Estimates, from a fitted model

compound | ML-estimated lattice constant a [nm]
ScCu0.85Pt0.15 [Pm-3m]: 0.3749
ErGaRh [P4/nmm]: 0.643
K5P2Cu [P63/mmc]: 0.5355
Ge4NaO12V3 [R3c]: 0.836
Ca2CuGe2O7 [P-421m]: 0.761
BiRh2Zr [Fm-3m]: 0.6298
Cu44Eu7P23 [Fm-3m]: 0.927
Gd4Ir0.9Pd0.1Cd [F-43m]: 1.361
Ag2Lu2Pb [P4/mbm]: 0.781
O6ReSc2 [P42/mnm]: 0.4695
PtSb0.5643B0.0057Bi1.35 [Pa-3]: 0.685
CdK2Sn [F-43m]: 0.771
AuKS2 [R3m]: 0.760
Co2MnSn0.1Sb0.9 [Fm-3m]: 0.6014
GdMg3P3 [P63/mmc]: 0.4286
As2BiHoO8 [I-4m2]: 0.686
Pb0.7Sr0.475Zr0.3Ti0.525O3 [Pm-3m]: 0.3867
NdAl3C3 [P63/mmc]: 0.3507
Ti0.9Si0.1N [Fm-3m]: 0.4802
TiSeO [P-3m1]: 0.3569
Cu6Ge6Lu [P6/mmm]: 0.6182
AlGd3MnS7 [P63]: 0.977
K4MoAs2O10 [P42/nmc]: 0.786
BaRh13 [Fm-3c]: 0.859
DyFe0.8Mn1.2 [Fd-3m]: 0.714
Zr1.77Nb0.23AlC [P63/mmc]: 0.3428
Gd3RuSb5 [P63/mcm]: 0.867
P7Pd12Zr2 [P-6]: 0.903
Br12PdSc7 [R-3]: 1.141
HfP1.7S0.3 [P4/nmm]: 0.4077
F6FeNaNi [P42/mnm]: 0.5969
NaCr0.6Mn1.4O4 [Fd-3m]: 0.957